Estimates, from a fitted model

Columns: ML-estimated volume per atom [Å³/atom]; ML-estimated melting temperature [kelvin]; ML-estimated formation enthalpy [eV/atom]
Cd₀.₅Mg₀.₅Cl₂: 24.0, 835, -1.76
K₂Pd₀.₆Co₀.₄Cl₄: 27.1, 687, -1.68
NiCoP₈: 14.78, 1276, -0.35
AlC₃AsH₈F₃: 11.08, 340, -0.80
Ni₂InEr: 16.81, 1500, -0.46
Tm3Si2S8I (C2/c): 23.1, 1492, -1.60
SnPtFe: 18.13, 1324, -0.31
Rb₂Na₀.₀₃K₀.₉₇MoF₆ (Fm3̄m): 18.16, 1113, -2.93
GaZnPr (P6₃mc): 22.3, 1375, -0.58
CaGdH₃SO₇: 10.75, 1057, -2.28
EuLuCoMnO6 (P21/c): 11.03, 1801, -2.73
AlLi₃P₃NO₉ (P2₁3): 11.14, 1214, -2.59
CrMnTeO₅F₂: 12.11, 1257, -1.98
Hg₀.₇Zn₀.₃Se: 26.6, 1146, -0.40
InDyK₆SbAs₃: 33.3, 1142, -0.70
CuMgTeF: 17.48, 1253, -1.59
GaNa₁₀BN₂: 24.8, 733, -0.09
In₂Sr₃Cl₂O₅: 17.02, 1653, -2.60
CuIrO2: 12.04, 1741, -0.67
NaSSn: 26.4, 892, -0.79
RbLi3GeO4: 12.45, 1294, -2.19
Rh₂CdS₄: 18.54, 1547, -0.61
Fe₃In₂Na₃K₃Cl₂₁: 26.4, 660, -1.55
Co₃N (R3̄c): 9.88, 1305, 0.02
NdSi₂Mn₁.₈Fe₀.₂: 16.72, 1762, -0.58
K₂.₉₇Na₀.₀₃Zr₆BeCl₁₅: 25.4, 995, -1.99
Hf₃PtSn₀.₅C₀.₅: 18.38, 2226, -0.86
Ni₄Cu₃GaN₁₂: 10.45, 1022, 0.26
Sb₂TeI: 35.1, 756, -0.16
Y₄B₃Ge₄: 17.60, 1893, -0.79
GeBr₄O₁₂: 15.23, 526, -0.21
VH₆BiNO₆: 9.97, 676, -1.18